Surrogate-model predictions

monoclinic HfO2 (P21/c), K on Hf's site next to La on Hf's site | estimated HSE | binding energy (positive if they attract) (between neutral defects) 0.89 eV